Machine-learning estimates, not calculations

crystal & space group & system & functional & remark & result \\
\hline
alpha-SnO & P4/nmm & Ga on Sn's site next to Te on O's site & ML-HSE06 & shallow levels aren't counted & (+1/0) charge transition level above the VBM 0.22 eV \\
2H-AlN & - & Sc$_\text{Al}$–Cl$_\text{N}$ complex & ML-HSE06 & shallow levels aren't counted & (+2/+1) charge transition level above the VBM 4.49 eV \\
aluminium arsenide & #216 & As-vacancy-assisted migration of As-site Br, zinc-blende, q=+3 & ML-r²SCAN & - & migration barrier 2.47 eV \\
β-Ga$_{2}$O$_{3}$ & - & Ti$_\text{Ga}$–Ti$_\text{Ga}$ complex & estimated HSE06 & - & complex binding energy for Fermi energy at the conduction band edge (isolated defects minus complex) 0 eV \\
cubic CeO$_{2}$ & - & Sb$_\text{Ce}$–Nb$_\text{Ce}$ complex & surrogate HSE06 & - & complex binding energy for Nb$_\text{Ce}$[+2] + Sb$_\text{Ce}$[+1] -> (Nb$_\text{Ce}$–Sb$_\text{Ce}$)[+3] (isolated defects minus complex) 0.16 eV \\
sapphire (Al$_{2}$O$_{3}$) & - & Fe$_\text{Al}$–Be$_\text{Al}$ complex & surrogate HSE06 & shallow levels aren't counted & (-2/-3) charge transition level above the VBM 7.97 eV \\
HfSiO4 & I41/amd & F on O's site next to In on Si's site & ML-estimated HSE06 & - & complex binding energy for F$_\text{O}$[-1] + In$_\text{Si}$[-1] -> (F$_\text{O}$–In$_\text{Si}$)[-2] (isolated defects minus complex) 0.71 eV \\
bixbyite In$_{2}$O$_{3}$ & Ia$\bar{3}$, #206 & Sn hopping between interstitial positions, q = +2 & estimated r²SCAN & - & migration barrier 1.41 eV \\
beta-Si$_{3}$N$_{4}$ & P6$_{3}$/m, #176 & Sn$_\text{Si}$–Sn$_\text{Si}$ complex & ML-HSE06 & - & complex binding energy for Sn$_\text{Si}$[-2] + Sn$_\text{Si}$[-2] -> (Sn$_\text{Si}$–Sn$_\text{Si}$)[-4] (isolated defects minus complex) -1.24 eV \\
m-HfO$_{2}$ & - & Y$_\text{Hf}$–Mo$_\text{Hf}$ complex & surrogate HSE06 & shallow levels aren't counted & (+1/0) charge transition level above the VBM 2.83 eV \\
zinc blende InP & F$\bar{4}$3m, #216 & Li$_\text{i}$–Ag$_\text{In}$ complex & estimated HSE06 & - & complex binding energy for Ag$_\text{In}$[-1] + Li$_\text{i}$[+1] -> (Ag$_\text{In}$–Li$_\text{i}$)[0] (isolated defects minus complex) 0.54 eV \\
diamond-cubic Ge & - & B$_\text{Ge}$–Au$_\text{Ge}$ complex & estimated HSE06 & - & complex binding energy for Au$_\text{Ge}$[0] + B$_\text{Ge}$[-1] + 2 h⁺ -> (Au$_\text{Ge}$–B$_\text{Ge}$)[+1] (isolated defects minus complex) 0.07 eV \\